Machine-learning estimates, not calculations

tungstenite (WS2) in P63/mmc, Mg at the W position paired with Y at the W position | ML-predicted HSE06 | binding energy Eb ((Mg_W-Y_W)′ from Mg_W× + Y_W′, energy released on pairing) 1.15 eV
hexagonal BN, Cu at the B position paired with Si at the B position | ML-HSE06 | binding energy Eb ((Cu_B-Si_B)′ from Cu_B′′ + Si_B•, energy released on pairing) 2.23 eV
MgO in Fm-3m, Ga on Mg's site next to Nb on Mg's site | estimated HSE06 | binding energy Eb (Fermi level at the conduction band minimum, energy released on pairing) 0.57 eV
α-quartz SiO2 in P3221, Ag at the Si position paired with interstitial O | estimated HSE06 | binding energy Eb (neutral pair from neutral constituents, energy released on pairing) 2.32 eV
CuAu-I ordered InGaAs2 in P-4m2, Cd on Ga's site next to La on Ga's site, an ordered alloy | ML-estimated HSE06 | binding energy Eb ((Cd_Ga-La_Ga)′ from Cd_Ga′ + La_Ga×, energy released on pairing) -0.04 eV
zinc-blende SiGe in F-43m, Ru on Si's site next to interstitial O, an ordered alloy | surrogate HSE06 | binding energy Eb ((Ru_Si-O_i)× from Ru_Si× + O_i×, energy released on pairing) 0.44 eV
beta-Ga2O3 in C2/m, C on Ga's site next to interstitial Cu | ML-estimated HSE06 | binding energy Eb (Fermi level at the conduction band minimum, energy released on pairing) 2.48 eV
m-HfO2, I at the O position paired with a Hf vacancy | ML-HSE06 | binding energy Eb ((I_O-V_Hf)• from I_O• + V_Hf×, energy released on pairing) 5.57 eV